Estimated by a model fitted to DFT

Fm-3m ScS(100) on F-43m HoNiSb(110) / ML-estimated r2SCAN+rVV10 (remark: this method failed a lab check: work of separation) / W_sep 1.25 J/m^2
P63/mmc Dy(0001) on P21/m MoTe2(001) / ML-estimated r2SCAN+rVV10 / W_sep 1.94 J/m^2
Na2O (110) [Fm-3m]/CaTiO3 (001) [Pnma] / ML-estimated r2SCAN+rVV10 / W_sep 1.61 J/m^2
ZnGa2O4 (111) [Fd-3m]/CsCuO (010) [Cmcm] / ML-estimated r2SCAN+rVV10 / W_sep 1.79 J/m^2
KF (100) [Fm-3m]/MgSiN2 (100) [Pna21] / ML-estimated r2SCAN+rVV10 / W_sep 0.88 J/m^2
Pm-3m NbRh3(111) on Pnma GdGaO3(110) / ML-estimated r2SCAN+rVV10 (remark: this method failed a lab check: work of separation) / W_sep 2.33 J/m^2
YGe3 (010) [Cmcm]/HfIr3 (111) [Pm-3m] / ML-estimated r2SCAN+rVV10 / W_sep 3.97 J/m^2
CaTiO3 (001) [Pnma]/AlF3 (10-14) [R-3c] / ML-estimated r2SCAN+rVV10 / W_sep 1.46 J/m^2
Ti2GaC (0001) [P63/mmc]/Ti3AlC2 (0001) [P63/mmc] / ML-estimated r2SCAN+rVV10 / W_sep 4.86 J/m^2
Fm-3m Co2MnSi(111) on R-3m Pt3Te4(0001) / ML-estimated r2SCAN+rVV10 / W_sep 2.53 J/m^2
Bi2MgO6 (100) [P42/mnm]/Ba2ZrS4 (001) [I4/mmm] / ML-estimated r2SCAN+rVV10 / W_sep 1.73 J/m^2
MgV2O6 (001) [C2/m]/GaS (0001) [P63/mmc] / ML-estimated r2SCAN+rVV10 / W_sep 0.22 J/m^2
Mg (10-11) [P63/mmc]/AgGaTe2 (110) [I-42d] / ML-estimated r2SCAN+rVV10 (remark: this method failed a lab check: work of separation) / W_sep 0.96 J/m^2
AlB2 (10-12) [P6/mmm]/TiAl3 (001) [I4/mmm] / ML-estimated r2SCAN+rVV10 / W_sep 3.47 J/m^2
Pm-3m NbIr3(111) on P213 RhSi(100) / ML-estimated r2SCAN+rVV10 / W_sep 4.19 J/m^2
Cd(0001) on ThO2(110) (fluorite structure) / ML-estimated r2SCAN+rVV10 (remark: this method failed a lab check: a work of adhesion's change between two substrates) / W_sep 0.68 J/m^2
InF3 (0001) [R-3c]/ScAlN2 (100) [Pmc21] [wurtzite (11-20)] / ML-estimated r2SCAN+rVV10 / W_sep 1.42 J/m^2
NbRh3 (110) [Pm-3m]/Ir (111) [Fm-3m] / ML-estimated r2SCAN+rVV10 / W_sep 4.88 J/m^2
Pm-3m MgAu(110) on P42/nmc ZrO2(001) / ML-estimated r2SCAN+rVV10 (remark: this method failed a lab check: work of separation) / W_sep 1.09 J/m^2
Im-3m W(110) on R-3m RbTmS2(0001) / ML-estimated r2SCAN+rVV10 (remark: this method failed a lab check: work of separation) / W_sep 0.32 J/m^2
CaNb2O4 (100) [Pbcm]/CoCr2O4 (100) [Fd-3m] / ML-estimated r2SCAN+rVV10 / W_sep 1.98 J/m^2
Pb (111) deposited on ZnAl2O4 (001) (spinel structure) / ML-estimated r2SCAN+rVV10 (remark: this method failed a lab check: a work of adhesion's change between two substrates) / W_sep 0.45 J/m^2
MgF2 (100) [P42/mnm]/Cs2GeF6 (110) [Fm-3m] / ML-estimated r2SCAN+rVV10 / W_sep 0.55 J/m^2
HfSi2 (010) [Cmcm]/KPrO2 (10-14) [R-3m] / ML-estimated r2SCAN+rVV10 (remark: this method failed a lab check: work of separation) / W_sep 1.67 J/m^2
R-3 Mo3Te4(01-12) on I-42d CdGeAs2(110) / ML-estimated r2SCAN+rVV10 (remark: this method failed a lab check: work of separation) / W_sep 0.6 J/m^2
P4/mmm TaRu(110) on C2/m TaSb2(10-1) / ML-estimated r2SCAN+rVV10 / W_sep 2.49 J/m^2
RbTmS2 (10-14) [R-3m]/BaTe3 (100) [P-421m] / ML-estimated r2SCAN+rVV10 / W_sep 0.43 J/m^2
ZrC (100) [Fm-3m]/MgSiAs2 (110) [I-42d] / ML-estimated r2SCAN+rVV10 (remark: this method failed a lab check: work of separation) / W_sep 1.53 J/m^2
Ta2N (10-10) [P-31m]/PrCd (110) [Pm-3m] / ML-estimated r2SCAN+rVV10 / W_sep 2.81 J/m^2
P63/mmc LaSeF(10-10) on I4/mcm CsN3(100) / ML-estimated r2SCAN+rVV10 / W_sep 0.42 J/m^2
F-43m SiC(110) on Fm-3m SnTe(110) / ML-estimated r2SCAN+rVV10 / W_sep 1.67 J/m^2
CoGa (111) [Pm-3m]/Nb2B3 (010) [Cmcm] / ML-estimated r2SCAN+rVV10 / W_sep 5.13 J/m^2